Machine-learning estimates for real and hypothetical materials (not first-principles results)

When antimony diffusing interstitially in trigonal WSbAsSe₂ (space group P312, #149) (ion charge: 1, path: the easiest) is calculated with ML-r2SCAN+rVV10 on a learned potential's paths, the migration barrier is 0.4 eV. We ran ML-HSE06 on a learned potential's paths on calcium vacancy hopping in monoclinic CaAl₂O₄ (space group P2₁/m, #11) (ion charge: 2, path: the easiest) and found that its migration barrier is 1.4 eV. When Cu migration by the vacancy mechanism in CuAlSe2 (space group P-4m2) (charge: 1, path: the easiest) is calculated with ML-r2SCAN+rVV10 on a learned potential's paths, the migration barrier is 0.7 eV. When yttrium vacancy hopping in tetragonal YPO₄ (space group I4₁/amd, #141) (ion charge: 3, path: the easiest) is calculated with ML-r2SCAN on a learned potential's paths, the migration barrier is 3.0 eV. When silver diffusing interstitially in orthorhombic Ag₄₇InS₂₄ (space group Amm2, #38) (ion charge: 1, path: the easiest) is calculated with ML-HSE06 on a learned potential's paths, the migration barrier is 0.3 eV. When oxygen diffusing interstitially in tetragonal Rb₂UO₄ (space group I4/mmm, #139) (path: the easiest) is calculated with ML-r2SCAN on a learned potential's paths, the migration barrier is 1.5 eV. When fluorine vacancy hopping in cubic KHgF₃ (space group Pm-3m, #221) (ion charge: -1, path: the easiest) is calculated with ML-HSE06 on a learned potential's paths, the migration barrier is 0.1 eV. When tin diffusing interstitially in monoclinic La₂SnF₈ (space group C2/m, #12) (ion charge: 2, path: the easiest) is calculated with ML-HSE06 on a learned potential's paths, the migration barrier is 0.6 eV. We ran ML-r2SCAN on a learned potential's paths on oxygen vacancy hopping in double perovskite Sr₂AlNbO₆ (ion charge: -2, path: the easiest) and found that its migration barrier is 0.8 eV. When barium vacancy hopping in rhombohedral Ba₄CeO₆ (space group R-3c, #167) (ion charge: 2, path: the easiest) is calculated with ML-HSE06 on a learned potential's paths, the migration barrier is 1.3 eV. We ran ML-r2SCAN+rVV10 on a learned potential's paths on antimony vacancy hopping in trigonal SbS (space group P-3m1, #164) (path: the easiest) and found that its migration barrier is 1.0 eV. We ran ML-HSE06 on a learned potential's paths on O migration by the vacancy mechanism in LiTa3O8 (space group Pmma) (charge: -2, path: the easiest) and found that its migration barrier is 0.9 eV.